Learned estimates of DFT results (not first-principles results)

[ML-HSEsol] NdTiPO6 in #2 (remark: 4f levels left out): predicted band gap = 4.86 eV
[ML-G0W0 with spin-orbit coupling] Y5V6IrO25 in P21/m: predicted band gap = 2.23 eV
[ML-DFT-HSE06] AlTiTaN4 in #74: predicted band gap = 0.81 eV
[ML-DFT-HSE06] K2NaWO3F3 in #146: predicted band gap = 6.03 eV
[ML-DFT-HSE06] Ba3Cr2RhO9 in #123: predicted band gap = 0.00 eV
[ML-G0W0 with spin-orbit coupling] Sn8O8(TeO4)(SO4)7 in #5: predicted band gap = 5.34 eV
[ML-DFT-HSE06] V6CuAgS24 in #161: predicted band gap = 1.39 eV
[ML-DFT-HSE06] CsRbCaThTe4 in Cmce: predicted band gap = 2.03 eV
[ML-DFT-HSE06] C9H11ClI2O in #160: predicted band gap = 3.96 eV
[ML-HSE06+D3] Li8ZnTe2S4 in #82: predicted band gap = 1.55 eV
[ML-DFT-HSE06] RbSrBiBr6 in #149: predicted band gap = 4.45 eV
[ML-DFT-HSE06] Ba2CaIrO6 in #225: predicted band gap = 1.61 eV
[ML-DFT-HSE06] Rb4Ag10PbF34 in #139: predicted band gap = 0.32 eV
[ML-DFT-HSE06] KMnF6 in #148: predicted band gap = 0.43 eV
[ML-evGW0] CH3N5 in #19: predicted band gap = 7.88 eV
[ML-DD-RSH-CAM with spin-orbit coupling] LiCaSr2CuAl2O5Te2 in #119: predicted band gap = 3.44 eV
[ML-DFT-HSE06] Yb2(C2O4)(HPO3)2·4H2O in #2: predicted band gap = 4.77 eV
[ML-DFT-HSE06] CoS2O6F2 in P-3: predicted band gap = 5.09 eV
[ML-G0W0 with spin-orbit coupling] La2Ce3HfO11 in #2: predicted band gap = 3.96 eV
[ML-DFT-HSE06] Y2MoO3(SeO3)3 in #2: predicted band gap = 4.20 eV
[ML-DFT-HSE06] strontium aluminum tantalate in #123: predicted band gap = 3.91 eV
[ML-DFT-HSE06] UBi4Te3Pt4O24 in #194: predicted band gap = 0.38 eV
[ML-DFT-HSE06] Rb2SrP4O12 in #82: predicted band gap = 7.48 eV
[ML-DFT-HSE06] H25C15N10O7 in P21/c: predicted band gap = 2.53 eV